Estimates for ideal, clean interfaces

bcc K(100) on a tetragonal Si3Ge(112) [diamond structure (110)] substrate by surrogate r²SCAN+rVV10 (remark: this method failed a lab check: work of separation) → work of separation 1.27 J/m²
rock-salt KH(100) on a tetragonal KGa3(112) substrate by surrogate r²SCAN+rVV10 → work of separation 0.53 J/m²
tetragonal Hf2Si(211) on a rhombohedral NaInSe2(01-12) substrate by surrogate r²SCAN+rVV10 (remark: this method failed a lab check: work of separation) → work of separation 1.8 J/m²
fcc Au(110) on a cubic LuRh2(110) substrate by surrogate r²SCAN+rVV10 → work of separation 3.61 J/m²
P63/mmc Ti2AlN(0001) on P6/mmm MgB2(10-11) by surrogate r²SCAN+rVV10 → work of separation 4 J/m²
Pm-3m YbHg(110) on P21/c As2Se3(010) by surrogate r²SCAN+rVV10 (remark: this method failed a lab check: work of separation) → work of separation 1.79 J/m²
orthorhombic NiGe(001) on a trigonal BaMg2As2(10-11) substrate by surrogate r²SCAN+rVV10 (remark: this method failed a lab check: work of separation) → work of separation 0.98 J/m²
tetragonal SrGa4(101) on a cubic CoAl(100) substrate by surrogate r²SCAN+rVV10 → work of separation 4.37 J/m²
Pm-3m CoGa(110) on R-3m RbLuSe2(11-20) by surrogate r²SCAN+rVV10 (remark: this method failed a lab check: work of separation) → work of separation 0.89 J/m²
film of TiN(001) on Co-terminated CoSi(111) (FeSi structure) by surrogate r²SCAN+rVV10 (remark: this method has passed no lab check, and failed one on pairs that react) → work of separation 1.91 J/m²
trigonal Ag2F(01-11) on a chalcopyrite ZnSnSb2(110) substrate by surrogate r²SCAN+rVV10 (remark: this method failed a lab check: work of separation) → work of separation 1.18 J/m²
hexagonal Ni3N(10-11) on a rhombohedral ScAlCO(10-11) substrate by surrogate r²SCAN+rVV10 (remark: this method failed a lab check: work of separation) → work of separation 2.85 J/m²
cubic Ir(100) on a cubic LuMg(111) substrate by surrogate r²SCAN+rVV10 → work of separation 4.87 J/m²
α-Ti2Se(110) on a hexagonal Pd2Si(10-10) substrate by surrogate r²SCAN+rVV10 → work of separation 3.47 J/m²
foordite SnNb2O6(001) on a cubic SiC2N4(111) substrate by surrogate r²SCAN+rVV10 → work of separation 1.19 J/m²
film of Pt(001) on C-terminated Ti3AlC(111) (antiperovskite structure) by surrogate r²SCAN+rVV10 (remark: this method has passed no lab check, and failed one on pairs that react) → work of separation 5.54 J/m²
cubic Cs2PbCl6(100) on a tetragonal HfO2(001) substrate by surrogate r²SCAN+rVV10 → work of separation 0.25 J/m²
Cmce CoGe2(201) on I41/a SrMoO4(001) by surrogate r²SCAN+rVV10 (remark: this method failed a lab check: work of separation) → work of separation 0.5 J/m²
rock-salt TbAs(100) on a trigonal CaCd2P2(10-11) substrate by surrogate r²SCAN+rVV10 (remark: this method failed a lab check: work of separation) → work of separation 0.89 J/m²
I4/mmm TiGa3(001) on Fd-3m Ca2Ta2O7(100) by surrogate r²SCAN+rVV10 (remark: this method failed a lab check: work of separation) → work of separation 0.96 J/m²
rhombohedral PdCoO2(0001) on a tetragonal TaO2(110) substrate by surrogate r²SCAN+rVV10 → work of separation 2.71 J/m²
Pm-3m ThRh3(110) on Pm-3m ScPt(110) by surrogate r²SCAN+rVV10 → work of separation 3.92 J/m²
TiN(001) on Ga2O3(010) (β-gallia structure) by surrogate r²SCAN+rVV10 (remark: this method failed a lab check: a work of adhesion's change between two substrates) → work of separation 1.97 J/m²
cubic PdCu3(111) on a tetragonal Cs2HgO2(001) substrate by surrogate r²SCAN+rVV10 (remark: this method failed a lab check: work of separation) → work of separation 0.5 J/m²